compound	symmetry	system	functional	remark	result
calcium metavanadate (CaV2O6)	Pnma	(100) slab, from the bulk band edges	ML-r2SCAN	-	ionization energy 9.05 eV
bilayer NiBr2	-	-	ML-r²SCAN+rVV10	this method failed a lab check	energy per unit area required to separate the layers 0.220 J/m^2
CrGa3CuPt3S9	P-1	-	ML-r²SCAN+rVV10	-	electron effective mass m* 1.07 m₀
SrGa2Sb2 (strontium gallium antimonide)	P63/mmc	(10-14) slab	ML-r2SCAN	-	E_vac − EF 3.69 eV
NiGeH12I2Cl2	P-1	-	ML-r²SCAN and r²SCAN+rVV10	-	electronic dielectric constant 3.30
LiErO2 (lithium erbium oxide)	Ibam	-	ML-HSE06	-	electronic dielectric constant 3.37
ZnGa2Te4 bilayer	-	-	ML-r²SCAN+rVV10	this method failed a lab check	energy per unit area required to separate the layers 0.280 J/m^2
Mg5NBi2	Pnma	-	ML-r²SCAN+rVV10	-	estimated Eg 0.00 eV
Zr4Cd3Si2O15	R-3m	-	ML-r2SCAN	-	low-frequency dielectric constant 28.6
KZn4Ga5S12 (potassium zinc gallium sulfide)	P1	-	ML-r2SCAN	-	bulk modulus B 43.7 GPa
rhombohedral Ga2O3(01-12)/trigonal Ge2As2Te5(0001)	-	-	ML-r²SCAN+rVV10 with HSE06 band edges	-	VBO (film relative to the substrate) -2.74 eV
LaYGa4	I-4m2	-	ML-r2SCAN	-	modulus of rigidity (G) 53 GPa